Neural-network predictions for known or invented materials.

ML-r2SCAN with hybrid band edges run on ErTaO4/Si (remark: a learned potential made the glass; this method failed a lab check; 4f levels left out) finished: conduction band discontinuity (ErTaO4 relative to Si) = 1.14 eV
ML-HSE06 run on Rh4Pd2Pt3 (C2/m) finished: predicted energy band gap = 0.00 eV
ML-r²SCAN run on Al3Ni2Nb (P4/mmm) finished: B0 = 167 GPa
ML-r²SCAN run on KH4B5C2O8 (Pma2), neutral O-site vacancy, O-rich finished: E_f = 5.45 eV
ML-r2SCAN+rVV10 run on amorphous Cu66Hf25Ta9 oxide (remark: a learned potential made the glass) finished: formation energy per atom = -2.23 eV atom⁻¹
ML-r²SCAN run on Se in Cu at 400 K finished: free energy of solute segregation to grain boundaries = -0.86 eV
ML-HSE06+SOC run on AlxGa1−xSb (x = 0.875)/GaP heterojunction on a (001) InP substrate (remark: this method failed a lab check) finished: barrier height for electrons going from Al0.875Ga0.125Sb to GaP = -0.49 eV
ML-r2SCAN+rVV10 run on NbRuO5 (P4/nmm) finished: predicted energy band gap = 0.00 eV
ML-r²SCAN run on CuMgP2O7 (P21/c) finished: electron effective mass m* = 27.2 m_e
ML-r²SCAN run on Y6PdBi2 (P-62m) finished: plasma frequency = 2.08 eV
ML-r2SCAN with hybrid band edges run on Y0.5Zr0.5O1.5N0.17/GaSb (remark: a learned potential made the glass; this method failed a lab check) finished: conduction band discontinuity (Y0.5Zr0.5O1.5N0.17 relative to GaSb) = 1.85 eV
ML-r²SCAN run on crystalline ScOs gate electrode on ZrO2 (remark: a learned potential made the glass) finished: unrelaxed W_sep = 4.73 J m-2